Estimates for ideal, clean interfaces

Q: What does surrogate r2SCAN+rVV10 give for ZnO(10-10) (P6_3mc) grown on Ca4Sb2O(001) (I4/mmm)?
A: The W_sep is 1.23 J/m^2.

Q: What does surrogate r2SCAN+rVV10 give for SrNb4O6(001) (P4/mmm) grown on Fe(111) (Im-3m)?
A: The W_sep is 1.89 J/m^2.

Task: estimate the surrogate r2SCAN+rVV10 result for the W(110)/ruthenium diboride-structured RuB2(210) interface (remark: this method has passed no lab check, and failed one on pairs that react).
Answer: W_sep 4.79 J/m^2

Task: estimate the surrogate r2SCAN+rVV10 result for I41md NbAs(001) on I4/mmm NbGa3(001).
Answer: W_sep 4.1 J/m^2

Q: What does surrogate r2SCAN+rVV10 give for R-3m Sr3P2O8(01-12) on Fm-3m NaBr(110)?
A: The W_sep is 0.48 J/m^2.

Q: What does surrogate r2SCAN+rVV10 give for CaS(100) (Fm-3m) grown on CaZn2As2(10-11) (P-3m1)?
A: The W_sep is 0.83 J/m^2.

Q: What does surrogate r2SCAN+rVV10 give for Sr2In2O5(100) (Ima2) grown on LiI(100) (Fm-3m)?
A: The W_sep is 0.74 J/m^2.

Q: What does surrogate r2SCAN+rVV10 give for WSi2(110) (I4/mmm) grown on HoHg(111) (Pm-3m)?
A: The W_sep is 2.81 J/m^2.